Estimates for ideal, clean interfaces

| formula | method | remark | work per unit area to separate the interface into two free surfaces [J m⁻²] |
|---|---|---|---|
| Co2MnSi(111) [Fm-3m] on top of CdUO4(010) [Cmmm] | ML-r2SCAN+rVV10 | this method failed a lab check: work of separation | 2.03 |